Estimates, from a fitted model

Each compound, then its ML-estimated volume per atom [Å³]
LiCu2B 10.9
HoNa0.75Ag2.25Cl6 25
Nd4SiO8 14.4
Dy3Bi4Pd4 23
P-1 Cs2Ni2GeO4 19.4
Mg6Al2Se3O9F12 11.8
BiF6LiRb2 16.5
Ta3Be3Mo2F33 14.1